Estimates, from a fitted model

Columns: ML-estimated energy gap [eV]; ML-estimated temperature of fusion [K]
Rb3InAs2O8, 4.43, 1400
Tl2Ge(AsS3)2, 1.98, 710
La3S(ClO2)3, 5.93, 1500
Mg2Ga10Cu3O20, 2.84, 1900
CdGa4Se7, 2.50, 1300
BaCeCuS2.7Se0.3, 1.78, 1600
Al1.92Nd0.08O3, 7.79, 2100
SrSe0.95Li0.05, 3.96, 2100
BeMn3Te4, 1.82, 1200
EuMnNbO6 (#62), 2.46, 1800
Na0.35Li0.15GePb1.75S4, 2.06, 990
Zn0.77Be0.23Te, 2.60, 1400
Al0.2In0.8As, 0.84, 1200
Sr2Sb2S5, 1.90, 1100
NCr3(BO3)4, 2.76, 1500
Bi1.8In0.2Te2Se, 0.36, 890